Crystal; Space group; System; Theory; Remark; Result
SnAg2SrSe2S2; P-1; Sn_Sr center, in the growth that favours it most; ML-r²SCAN+rVV10 with HSE06 band edges; further charges may be stable; formation energy with the Fermi level at midgap 0.62 eV
a-SiO2/(U,La)Ox/a-HfO2 (U:La = 75:25 in the interlayer); -; -; ML-r2SCAN; "a learned potential made the glass; this method failed a lab check; the HfO2 is largely crystalline"; Vt shift -0.266 V
β-AlIn0.5Ga0.5O3–β-(In0.125Ga0.875)2O3 heterointerface grown on β-Al1.25Ga0.75O3(001); -; -; an ML model of a dielectric-dependent hybrid with spin–orbit coupling; this method failed a lab check; ΔEc (second layer relative to the first layer) -0.23 eV
KSSe; Cmcm; -; ML-HSE06; -; estimated electronic band gap 1.38 eV
tetragonal LaSF (101) on top of monoclinic AlGa3N4 (010) [wurtzite (11-20)]; -; -; ML-r²SCAN+rVV10 with HSE06 band edges; -; ΔEv (film relative to the substrate) 0.01 eV
Fe12BRh5; P-62m; -; ML-r2SCAN; -; shear modulus G 72 GPa
Sc6UC6 (11-23) surface; R-3; -; an ML model of the study of adsorption in HSE06 (starting from r²SCAN's structures); -; HSE06 adsorption energy of O -2.49 eV
EuGaO3; Pnma; -; ML-r2SCAN; without LO-TO splitting; top zone-centre optical mode 668 cm⁻¹
Ba3La9Al2Ga4; P63/mmc; -; ML-r2SCAN; -; plasma frequency 1.51 eV
β-Al0.75Ga1.25O3/β-Al0.5In0.25Ga1.25O3 on β-Al0.5In0.25Ga1.25O3(010); -; -; an ML model of a dielectric-dependent hybrid with spin–orbit coupling; this method failed a lab check; ΔEc (second layer relative to the first layer) -0.52 eV
Ta2AgS4; P63/mmc; -; ML-r²SCAN+rVV10; -; plasma frequency 2.62 eV
amorphous Sn45As28Al27 oxide; -; -; ML-r2SCAN; a learned potential made the glass; dielectric constant κ (static) 11.4
hexagonal InGaO3 (0001)/hexagonal YB2 (10-11); -; -; ML-r²SCAN+rVV10; this method failed a lab check; interface separation energy 2.88 J/m2
As2O5; P212121; Se_As center; ML-r²SCAN with HSE06 band edges; further charges may be stable; (+1/0) donor level above the valence band 3.00 eV
YNaP2S6; P-1; -; ML-r2SCAN; -; ε∞ 4.96
amorphous 84SiO2·16HfO2; -; -; ML-r²SCAN with HSE06's shift; "a learned potential made the glass; this method failed a lab check"; estimated E_Tauc 6.51 eV
Ba2La4HfTi4CrO21; P-3c1; -; ML-r2SCAN; without LO-TO splitting; top zone-centre optical mode 807 cm⁻¹
Ti4Sr3BaO12; I4mm; -; ML-r²SCANh; without LO-TO splitting; top zone-centre optical mode 809 cm⁻¹
ScAuCa2O4; P4/mmm; -; ML-r2SCAN; without LO-TO splitting; top zone-centre optical mode 678 cm⁻¹
cubic Ca (111) on cubic SrCl2 (111); -; -; ML-r²SCAN+rVV10 with HSE06 band edges; this method failed a lab check; φBn 0.95 eV
BiAg2ScTe4; P-4; temperature: 300; ML-r²SCAN+rVV10; -; average LTC at 300 K excluding isotope scattering, from r2SCAN Boltzmann transport calculations 0.45 W/(m·K)
rhombohedral LiRhO2 (10-14) on top of SiO2 (001) (P41212); -; -; ML-r²SCAN+rVV10 with HSE06 band edges; -; ΔEv (film relative to the substrate) 2.78 eV
GeSb2S4 (100) surface; Pbam; from the bulk band edges; ML-HSE06; -; valence band maximum below the vacuum level 5.50 eV
BaSnO3–BaZr0.75Ti0.25O3 heterointerface grown on Sr0.5Pb0.5TiO3(001); -; -; an ML model of a dielectric-dependent hybrid with spin–orbit coupling; this method failed a lab check; ΔEv (first layer relative to the second layer) -0.43 eV